Machine-learning estimates, not calculations

ML-estimated r2SCAN+rVV10 predicts that the Pm-3m AuZn(100)/P6<sub>3</sub>/mmc Ti<sub>2</sub>GaC(0001) interface has a work of separation of 3.7 J m⁻². ML-estimated r2SCAN+rVV10 predicts that the Pm-3m LaZn(110)/I4/m Zr<sub>5</sub>Te<sub>4</sub>(100) interface has a work of separation of 1.1 J m⁻². ML-estimated r2SCAN+rVV10 predicts that Cmcm ZrSi2(010) on Pnma Ca3SiO(100) (remark: this method failed a lab check: work of separation) has a work of separation of 1.5 J m⁻². ML-estimated r2SCAN+rVV10 predicts that the Fm-3m CrN(100)/P-4m2 CdZnTe<sub>2</sub>(100) [zincblende (110)] interface has a work of separation of 0.5 J m⁻². ML-estimated r2SCAN+rVV10 predicts that the Pm-3m YPt<sub>3</sub>(110)/Pnma PrScO<sub>3</sub>(001) interface (remark: this method failed a lab check: work of separation) has a work of separation of 2.3 J m⁻². ML-estimated r2SCAN+rVV10 gives the P2<sub>1</sub>/m Ta<sub>2</sub>Se<sub>3</sub>(10-1)/P-31c Ti<sub>3</sub>O(10-10) interface a work of separation of 1.8 J m⁻². ML-estimated r2SCAN+rVV10 gives the Pnnm Pd<sub>2</sub>B(101)/I4/m Ti<sub>5</sub>Te<sub>4</sub>(100) interface a work of separation of 1.2 J m⁻². ML-estimated r2SCAN+rVV10 predicts that the Fm-3m Pt(100)/R-3m Bi(0001) interface has a work of separation of 2.5 J m⁻².